# Properties predicted by machine learning for possibly hypothetical materials

trigonal Zn<sub>4</sub>OS<sub>3</sub> in P3m1, no. 156 | ML-DFT (r2SCAN) | crystal binding energy relative to isolated atoms: 3.2 eV/atom
tetragonal Pt<sub>5</sub>InP in P4/mmm, no. 123 | ML-DFT (r2SCAN) | vibrational Helmholtz energy A<sub>vib</sub> at 50 K: 26 meV per atom
trigonal RbNiFeF<sub>6</sub> in P312, no. 149 | ML-r2SCAN+U shifted to the HSE06 gap | RI (long-wavelength limit): 1.45
ZrV10Ni4O24 in P213 | ML-r2SCAN+U and HSE06 | wavenumber of the most intense infrared band: 490 1/cm
Y2RhGeSi in C2/m | ML-DFT (r2SCAN) | C66: 75 GPa
tetragonal NaTb<sub>5</sub>S<sub>8</sub> in I-4, no. 82 | ML-DFT (r2SCAN) | in-plane electron effective mass m*<sub>ab</sub>: 0.8 m_0
Ba7Sr12Ga4Fe20Ag in P-3 | ML-DFT (r2SCAN) | spin polarization of the current: 25 %
La4P3Se in P63/mmc | ML-r2SCAN+rVV10 | crystal binding energy relative to isolated atoms: 5.8 eV/atom
trigonal Ca<sub>2</sub>Ni<sub>3</sub>AgSi<sub>2</sub> in P3m1, no. 156 | ML-DFT (r2SCAN) | electronic DOS g(E<sub>F</sub>): 0.48 per eV per atom
orthorhombic gadolinium nickelate in Pnma, no. 62 | ML-DFT (r2SCAN) | crystal binding energy relative to isolated atoms: 5.9 eV/atom
monoclinic Ta<sub>3</sub>V<sub>5</sub>N<sub>4</sub>O<sub>23</sub> in C2/c, no. 15 | ML-r2SCAN+U | vibrational Helmholtz energy A<sub>vib</sub> at 298 K: 59 meV per atom
orthorhombic TiCr<sub>2</sub>Rh<sub>3</sub> in Cmmm, no. 65 | ML-DFT (r2SCAN) | magnon energy bandwidth: 281 meV
ScAgP2 in Pnma | ML-DFT (r2SCAN) | ε<sub>2</sub> at 0.75 eV excluding the intraband (Drude) term: 13
tetragonal VPd<sub>5</sub>Sb in P4/mmm, no. 123 | ML-DFT (r2SCAN) | spin polarisation P(E<sub>F</sub>): 54 %
monoclinic Ho(AsO<sub>3</sub>)<sub>3</sub> in P2<sub>1</sub>/c, no. 14 | ML-hybrid DFT (HSE06) (remark: 4f levels left out) | estimated direct band gap with SOC: 5.3 eV
CaAl7Ga7Fe6 in P-3 | ML-DFT (r2SCAN) | product of bulk resistivity and mean free path (ρ<sub>0λ</sub>) along the optimal axis: 29 ×10⁻¹⁶ Ω m²
Nb4Mo9N14 in P3m1 | ML-DFT (r2SCAN) | electronic DOS g(E<sub>F</sub>): 0.25 per eV per atom
Ba3Sr3Ca2Mg in P4/nmm | ML-DFT (r2SCAN) | Poisson's ratio: 0.27
monoclinic Mg<sub>2</sub>AuGa<sub>2</sub> in C2/m, no. 12 | ML-DFT (r2SCAN) | small-sphere absorption in water over the 700–1350 nm range: 4.1 μm²/μm³
amorphous Fe<sub>82</sub>Ni<sub>18</sub> | ML-DFT (r2SCAN) (remark: a learned potential made the glass) | avg. bond length: 2.57 Å
cubic K<sub>2</sub>CrBr<sub>6</sub> in Fm-3m, no. 225 | ML-r2SCAN+U+rVV10 | spin polarisation P(E<sub>F</sub>): 93 %
orthorhombic distrontium silicide in Pnma, no. 62, point defect P<sub>Si</sub>, in the growth that favours it most | ML-r2SCAN with HSE06 band edges (remark: further charges may be stable) | E<sub>f</sub>(q = +1, E<sub>F</sub> = E<sub>VBM</sub>): -0.5 eV
tetragonal Ba<sub>3</sub>FeVO<sub>7</sub> in I4mm, no. 107 | ML-r2SCAN+U and HSE06 | electronic dipole polarizability: 24 Å³ per formula unit
rhombohedral Ag<sub>6</sub>SeF<sub>12</sub> in R-3, no. 148 | ML-DFT (r2SCAN) | Drude plasma energy (maximum over directions): 0.7 eV
Hg2SbI in I-42d | ML-r2SCAN+rVV10 | mass per unit volume: 7.3 g/cc
orthorhombic CsCeZnTe<sub>3</sub> in Cmcm, no. 63 | ML-r2SCAN with spin–orbit coupling | band gap E<sub>g</sub> including spin-orbit coupling (r2SCAN): 0.8 eV
orthorhombic Ca<sub>3</sub>InP<sub>3</sub> (101) in Pnma, no. 62 | ML-r2SCAN+rVV10 | estimated surface band gap: 0.6 eV
RbInO2 in Pbca | ML-DFT (r2SCAN) | vibrational Helmholtz energy A<sub>vib</sub> at 100 K: 40 meV per atom
rhombohedral Y<sub>3</sub>Mg<sub>2</sub>VSe<sub>8</sub> in R-3m, no. 166 | ML-DFT (r2SCAN) | effective mass of electrons along the crystallographic c axis: 3 m_0
Ca6FeCr5O24 in I-4m2 | ML-r2SCAN+U | shear wave velocity: 3.0 km/s
rhombohedral potassium lanthanum sulfide in R-3m, no. 166 | ML-r2SCAN+rVV10 | VB1–VB2 splitting: 0.00 eV
rhombohedral RbCrTe<sub>2</sub> in R-3m, no. 166 | ML-DFT (r2SCAN) | electron density-of-states effective mass: 1.1 m_0